Neural-network predictions:

[ML-DFT (r2SCAN)] orthorhombic Zn2Ga2O5 (space group Imm2, #44) (remark: without LO-TO splitting): ω_max(Γ) = 708 cm^-1